Machine-learning estimates, not calculations

zinc blende BAs, S replacing As next to Y replacing B by estimated HSE => binding energy (positive if they attract) (between neutral defects) 0.92 eV
fluorite-type CaF2, migration of the Si interstitial, charge state +4 by surrogate r²SCAN => migration barrier 2.81 eV